Estimated by a model fitted to DFT

crystal & symmetry & case & functional & remark & result \\
\hline
cuprite Cu2O & - & first-neighbour pair formed by the K_i defect and the Hf-on-Cu substitution & ML-predicted HSE06 & - & complex binding energy, Hf_Cu(0) + K_i(+1) → Hf_Cu–K_i(+1) 0.24 eV \\
α-quartz SiO2 & - & P on Si's site next to interstitial H & surrogate HSE06 & - & binding energy (Fermi level at mid-gap) -0.01 eV \\
wurtzite GaN & P63mc & complex of substitutional Cu on the Ga sublattice and a W_Ga substitution & ML-estimated HSE06 & - & neutral binding energy 4.39 eV \\
SnO & P4/nmm & interstitial Ti diffusion, tetragonal, charge +3 & ML-estimated HSE06 & - & migration barrier 1.07 eV \\
InP & F-43m & 0 state of P-site Te with an adjacent P vacancy, zinc-blende & ML-estimated r2SCAN & - & kinetic barrier to long-range diffusion 2.52 eV \\
2H-MoS2 & - & Ga on Mo's site next to interstitial Ni & estimated HSE06 & shallow levels aren't counted & 0/-1 level, VBM-referenced 0.11 eV \\
cubic Y2O3 & Ia-3 & Si substituting for Y next to Sr replacing an Y atom & ML-predicted HSE06 & - & fixed-charge binding energy for Si_Y(+2) + Sr_Y(-1) → Si_Y–Sr_Y(+1) 0.83 eV \\
germanium & - & La on Ge's site next to Ti on Ge's site & estimated HSE06 & - & energy gain upon La_Ge(-1) + Ti_Ge(0) → La_Ge–Ti_Ge(-1) 0.18 eV \\
Ta & Im-3m & vacancy-mediated K diffusion, bcc, on Ta's site, paired with a vacancy of Ta & estimated r2SCAN & - & migration enthalpy 1.38 eV \\
α-quartz GeO2 & P3121 & substitutional Mg on the Ge sublattice next to an Y_Ge substitution & estimated HSE06 & - & equilibrium binding energy at the host's own trapped hole's level 0.78 eV \\
AlAs & F-43m & B_Al with a neighbouring V_Al in the -3 charge state, zinc-blende & estimated HSE06 & - & activation energy for migration 2.27 eV \\
diamond & - & In_C-Sn_C pair & ML-predicted HSE06 & - & pair binding energy (In_C(+1) + Sn_C(0) → In_C–Sn_C(+1)) 2.6 eV \\
HfZrO4 & Pc & first-neighbour pair formed by the Be_i defect and Be substituting for Zr, an ordered alloy & ML-predicted HSE06 & - & complex binding energy, Be_Zr(-2) + Be_i(+2) → Be_Zr–Be_i(0) 2.18 eV \\
HfO2 & Pca21 & substitutional Ti on the Hf site and Li occupying one Hf site side by side & estimated HSE06 & shallow levels aren't counted & energy of the 0/-1 transition below the conduction band bottom 4.96 eV \\
zinc-blende GaAs & - & Lu-on-Ga substitution and a single H interstitial side by side & ML-estimated HSE06 & - & binding energy (positive if they attract) (Lu_Ga(0) + H_i(-1) → Lu_Ga–H_i(-1)) 0.34 eV \\
β-Ga2O3 & - & F substituting for O in the first coordination shell of the As_Ga substitutional defect & estimated HSE06 & shallow levels aren't counted & +3/+1 level relative to the VBM 2.17 eV \\
β-Si3N4 & - & substitutional Hf on the Si sublattice beside Fe replacing a Si atom & ML-predicted HSE06 & shallow levels aren't counted & position of the -2/-3 level above the VBM 5.6 eV \\
4H-SiC & P63mc & single Si atom replacing C immediately neighbouring Zn at a site normally held by Si & surrogate HSE06 & - & complex binding energy with E_F at the valence band's top 2.62 eV \\
wurtzite AlN & P63mc & first-neighbour pair formed by the V_N defect and one Na atom in an interstitial position & ML-HSE06 & - & binding energy of the pair in charge state +4 -1.25 eV \\
In0.5Ga0.5As, with In and Ga in alternate (001) planes (the real alloy is mostly random) & - & Fe_In-Zn_Ga complex & surrogate HSE06 & shallow levels aren't counted & transition level above valence band (0/-1) 0.14 eV \\
monoclinic ZrO2 & - & interstitial H next to interstitial Na & ML-estimated HSE06 & shallow levels aren't counted & +2/0 thermodynamic level (from VBM) 3.73 eV \\
α-Al2O3 & - & nearest-neighbor pair of a carbon interstitial and hafnium at an aluminum site & estimated HSE06 & - & binding energy (positive if they attract) (Hf_Al(+1) + C_i(0) → Hf_Al–C_i(+1)) 0.91 eV \\
Si2N2O & Cmc21 & vacancy of O next to interstitial H & ML-HSE06 & - & energy gain upon v_O(-2) + H_i(-1) → v_O–H_i(-3) -0.27 eV \\
CaF2 & Fm-3m & Si migration by the interstitial mechanism, fluorite-type, charge 0 & ML-estimated r2SCAN & - & diffusion barrier 0.81 eV \\